Estimates for ideal, clean interfaces

Task: estimate the ML-predicted r2SCAN+rVV10 result for tetragonal V8N(110) on cubic Au(110).
Answer: work of separation W_sep 4.51 J/m²

Q: What does ML-predicted r2SCAN+rVV10 give for Fm-3m Pd(110) on Pnma GeSe(100) (remark: this method failed a lab check: work of separation)?
A: The work of separation W_sep is 2.6 J/m².

Q: What does ML-predicted r2SCAN+rVV10 give for cubic La(111) on cubic ZnSe2(100) (remark: this method failed a lab check: work of separation)?
A: The work of separation W_sep is 4.06 J/m².

Task: estimate the ML-predicted r2SCAN+rVV10 result for Cmcm BaPd(010) on P4/nmm AgLaOS(001) (remark: this method failed a lab check: work of separation).
Answer: work of separation W_sep 1.69 J/m²

Task: estimate the ML-predicted r2SCAN+rVV10 result for I4/mcm KN3(112) on P63/mmc WSe2(0001).
Answer: work of separation W_sep 0.27 J/m²

Task: estimate the ML-predicted r2SCAN+rVV10 result for tetragonal MnPd(110) on cubic CaTe(100) (remark: this method failed a lab check: work of separation).
Answer: work of separation W_sep 1.09 J/m²

Q: What does ML-predicted r2SCAN+rVV10 give for monoclinic ScNbO4(110) on cubic CuI(110)?
A: The work of separation W_sep is 0.38 J/m².

Q: What does ML-predicted r2SCAN+rVV10 give for hexagonal Ti(0001) on hexagonal TaSi2(10-11)?
A: The work of separation W_sep is 4.57 J/m².

Task: estimate the ML-predicted r2SCAN+rVV10 result for rhombohedral PtTe(0001) on cubic KBr(100) (remark: this method failed a lab check: work of separation).
Answer: work of separation W_sep 0.28 J/m²

Task: estimate the ML-predicted r2SCAN+rVV10 result for trigonal MgBr2(0001) on orthorhombic Ca3VN3(010).
Answer: work of separation W_sep 0.37 J/m²

Q: What does ML-predicted r2SCAN+rVV10 give for F-43m GaP(110) on C2/c ZnSiO3(110)?
A: The work of separation W_sep is 0.5 J/m².

Q: What does ML-predicted r2SCAN+rVV10 give for tetragonal FePt(001) on cubic TbNiSb(100) (remark: this method failed a lab check: work of separation)?
A: The work of separation W_sep is 3.28 J/m².

Task: estimate the ML-predicted r2SCAN+rVV10 result for orthorhombic Fe3C(010) on monoclinic ZnSiO3(100) (remark: this method failed a lab check: work of separation).
Answer: work of separation W_sep 2.09 J/m²

Task: estimate the ML-predicted r2SCAN+rVV10 result for hexagonal WC(10-10) on orthorhombic NiFe2O4(100) [spinel (110)] (remark: this method failed a lab check: work of separation).
Answer: work of separation W_sep 1.55 J/m²

Q: What does ML-predicted r2SCAN+rVV10 give for tetragonal Mo2N(001) on tetragonal Pt2Si(100)?
A: The work of separation W_sep is 2.89 J/m².

Task: estimate the ML-predicted r2SCAN+rVV10 result for cubic Nb3Pt(110) on hexagonal WB2(0001).
Answer: work of separation W_sep 5.07 J/m²

Task: estimate the ML-predicted r2SCAN+rVV10 result for Sc(0001)/Ti-terminated Ti2AlC(0001) (remark: this method has passed no lab check, and failed one on pairs that react).
Answer: work of separation W_sep 3.27 J/m²

Q: What does ML-predicted r2SCAN+rVV10 give for Fm-3m HfB12(110) on P3121 Se(10-10) (remark: this method failed a lab check: work of separation)?
A: The work of separation W_sep is 2.01 J/m².

Task: estimate the ML-predicted r2SCAN+rVV10 result for Fm-3m Ni(100) on P4/nmm BaHCl(101) (remark: this method failed a lab check: work of separation).
Answer: work of separation W_sep 1.19 J/m²

Task: estimate the ML-predicted r2SCAN+rVV10 result for cubic Pd(110) on rhombohedral RbIO3(11-20) (remark: this method failed a lab check: work of separation).
Answer: work of separation W_sep 0.95 J/m²

Q: What does ML-predicted r2SCAN+rVV10 give for cubic Pd(100) on orthorhombic ScGe(010)?
A: The work of separation W_sep is 3.96 J/m².

Task: estimate the ML-predicted r2SCAN+rVV10 result for cubic Ag(100) on cubic LaMg2(100).
Answer: work of separation W_sep 1.83 J/m²

Q: What does ML-predicted r2SCAN+rVV10 give for AgMg(110) on BeAl2O4(101) (olivine structure) (remark: this method failed a lab check: a work of adhesion's change between two substrates)?
A: The work of separation W_sep is 1.39 J/m².

Task: estimate the ML-predicted r2SCAN+rVV10 result for Fm-3m NdSe(100) on P4/mcc NbTe4(100).
Answer: work of separation W_sep 1.06 J/m²

Task: estimate the ML-predicted r2SCAN+rVV10 result for cubic LuMg(111) on cubic NiSi2(111).
Answer: work of separation W_sep 2.76 J/m²

Q: What does ML-predicted r2SCAN+rVV10 give for cubic HoTl(110) on trigonal Ti3O(0001)?
A: The work of separation W_sep is 3.1 J/m².

Task: estimate the ML-predicted r2SCAN+rVV10 result for hexagonal ZrNi3(10-10) on orthorhombic Cu3Sn(001).
Answer: work of separation W_sep 3.52 J/m²

Task: estimate the ML-predicted r2SCAN+rVV10 result for orthorhombic ZrSi(001) on orthorhombic Ag2SeO4(001) (remark: this method failed a lab check: work of separation).
Answer: work of separation W_sep 3.65 J/m²

Q: What does ML-predicted r2SCAN+rVV10 give for cubic Au(111) on monoclinic CuAl(11-2)?
A: The work of separation W_sep is 2.68 J/m².

Q: What does ML-predicted r2SCAN+rVV10 give for tetragonal BaNb4O6(001) on tetragonal KN3(001) (remark: this method failed a lab check: work of separation)?
A: The work of separation W_sep is 0.86 J/m².

Q: What does ML-predicted r2SCAN+rVV10 give for orthorhombic Bi2S3(100) on orthorhombic Bi2GeO5(110)?
A: The work of separation W_sep is 0.51 J/m².

Task: estimate the ML-predicted r2SCAN+rVV10 result for Cmcm Hf3AlN(001) on I4/mcm TiSb2(110).
Answer: work of separation W_sep 2.2 J/m²